1. CaScIn2 (space group P4/mmm): ML-r²SCAN reflectance R(λ_dip) 51.1 %
2. YPd2Zn (space group Fm-3m), neutral Pd vacancy, Pd-rich: ML-r²SCAN E_f (unrelaxed) 1.13 eV
3. W3Se4 (space group C2/m): ML-r²SCAN N(E_F) 0.300 per eV per atom
4. Cr8In5Ir5Pd2 (space group Cmcm): ML-r²SCAN absorptive part of the interband relative permittivity at 1 eV 39.2
5. Li8Cd4SiGe3 (space group Cmmm): ML-r²SCAN absorptive part of the interband relative permittivity at 5 eV 5.06
6. As3Al (space group P4/mmm): ML-r²SCAN absorptive part of the interband relative permittivity at 2 eV 13.8
7. BaAcO2Br (space group I4mm): ML-r²SCAN+rVV10 ab-plane hole mass 1.72 m0
8. strontium pyrosulfate (space group P-1): ML-r²SCAN ionic contribution to the dielectric constant 2.43
9. RhTaO4 (space group I41md): ML-r²SCAN maximum thickness-shear electromechanical coupling coefficient k² 1.5 %
10. BaAgP (space group P6_3/mmc): ML-r²SCAN+rVV10 and r²SCAN Froehlich coupling parameter of the electron polaron 0.83
11. Na2ZnCl2F2 (space group C2/m): ML-r²SCAN shifted to the HSE06 gap energy at which direct absorption first reaches 10 per micrometre 7.04 eV
12. NiWS4 (space group P2/c), at 300 K: ML-r²SCAN+U Γ_4ph as a percentage of Γ_total for heat-carrying phonons 4.92
13. Hf5Sc4TiC5N5 (space group P-4m2): ML-r²SCAN R at λ = 633 nm 34.4 %
14. Ra4Bi2N (space group I4/mmm): ML-r²SCAN+rVV10 solar absorptance at zero transmittance 70.5 %
15. Mg–β-Ga2O3(010) interface: ML-r²SCAN with HSE06 band edges (remark: this method failed a lab check) hole Schottky barrier 4.15 eV
16. LiCrSnS4 (space group Imma): ML-r²SCAN shifted to the HSE06 gap long-wavelength birefringence 0.064